A fitted model's guesses:

According to ML-r²SCAN+rVV10, Ga2Mn3Te3O18 in R-3c has a predicted band gap of 2.00 eV.